* WNi13Pd2Al4 (space group P4/m): ML-r2SCAN abs((N_↑ − N_↓)/(N_↑ + N_↓)) at EF 57.5 %
* Cu(111) on SrMoO4(112) (scheelite structure): ML-r2SCAN+rVV10 interface spacing 1.49 angstrom
* I41/a NbO2(100) on R-3c MgCO3(10-14): ML-r2SCAN+rVV10 with HSE06 band edges conduction band offset ΔEc (positive if lower in MgCO3) -1.86 eV
* Sc7GeIrPt9 (space group Cmmm): ML-r2SCAN solar absorptivity of the opaque material 41.6 %
* La5Ag (space group C2/m): ML-r2SCAN lowest plasma frequency ωp 2.56 eV
* YRh2GeSi (space group I4mm): ML-r2SCAN total magnetic moment per atom 0.000 μB per atom
* C4H8S8K (space group Aea2): ML-r2SCAN+U+rVV10 shifted to the HSE06 gap double refraction for 589 nm light 0.189
* C3H6AgO7P (space group P-1): ML-r2SCAN+rVV10 cv at 298 K 0.718 J g⁻¹ K⁻¹